A fitted model's guesses for real and hypothetical materials.

[ML-r²SCAN with HSE06's shift] amorphous Si53Zn24B14Ca9 oxynitride with 23% N (remark: a learned potential made the glass; this method failed a lab check): predicted Tauc bandgap Eg = 4.70 eV
[ML-r²SCAN with HSE06's shift] melt-quenched amorphous La₀.₅₆W₀.₄₄O₂.₁₆ (remark: a learned potential made the glass; this method failed a lab check): predicted Tauc bandgap Eg = 4.49 eV
[ML-r²SCAN with HSE06's shift] melt-quenched amorphous Ge₀.₅₆As₀.₂Te₀.₂₄ (remark: a learned potential made the glass; this method failed a lab check): predicted Tauc bandgap Eg = 0.35 eV
[ML-r²SCAN with HSE06's shift] amorphous La36In14Te50 (remark: a learned potential made the glass; this method failed a lab check): predicted Tauc bandgap Eg = 1.70 eV